Estimated by a model fitted to DFT

Compound; Space group; Case; Method; Result
3C-silicon carbide; F-43m; pair made of a vacancy on the silicon sublattice and vanadium at the silicon position; ML-estimated DFT-HSE06; binding energy E_b ((vanadium_{Si}–V_{Si})^0 from vanadium_{Si}^0 + V_{Si}^0, > 0 is attractive) 0.83 eV
monoclinic HfO2; -; interstitial Li paired with substitutional Y on the Hf site at nearest-neighbour distance; ML-estimated HSE06; binding energy of the neutral pair 5.28 eV